# Machine-learning estimates for real and hypothetical materials (not calculations)

the ScB2/AlGaN2(000-1) interface was studied in ML-r2SCAN meta-GGA, where its energy per unit interface area equals -0.46 J/m². the Ir2P/ZnTe(001) interface was studied in ML-r2SCAN meta-GGA, where its energy per unit interface area equals 1.04 J/m². Within ML-r2SCAN meta-GGA, the VRh/AlP(001) interface is found to have an energy per unit interface area of 0.39 J/m². the ScPt/GaP(001) interface was studied in ML-r2SCAN meta-GGA, where its energy per unit interface area equals 0.35 J/m². the Pd2Si/AlGaAs2(001) interface was studied in ML-r2SCAN meta-GGA, where its energy per unit interface area equals 1.00 J/m². the Zr5Si3/InP(110) interface was studied in ML-r2SCAN meta-GGA, where its energy per unit interface area equals -0.07 J/m². the GdSi/InAlAs2(001) interface was studied in ML-r2SCAN meta-GGA, where its energy per unit interface area equals -0.36 J/m². Within ML-r2SCAN meta-GGA, the NbB2/InAlP2(110) interface is found to have an energy per unit interface area of 1.21 J/m².